## monoclinic CsMoP₂O₇ (P2₁/c, #14)
ML-r2SCAN+U results
CBM effective mass: 5.0 m₀

## rhombohedral Tl₄CeLa₃S₈ (R3̄m, #166)
ML-r2SCAN+rVV10 results
CBM effective mass: 6.4 m₀

## rhombohedral FrTlCl₂ (R3̄m, #166)
ML-r2SCAN+rVV10 results
CBM effective mass: 0.53 m₀

## RaTi6O13 (P-1)
ML-r2SCAN results
CBM effective mass: 6.4 m₀

## monoclinic RaHf₄(PO₄)₆ (Cm, #8)
ML-r2SCAN results
CBM effective mass: 6.3 m₀

## monoclinic RbTlAl₂Br₈ (P2₁, #4)
ML-r2SCAN+U+rVV10 results
CBM effective mass: 1.42 m₀

## tetragonal LaZn₂PN₄ (I4̄2m, #121)
ML-r2SCAN+rVV10 results
CBM effective mass: 0.41 m₀

## trigonal Ac₄O₂S₃F₂ (P3̄m1, #164)
ML-r2SCAN results
CBM effective mass: 0.76 m₀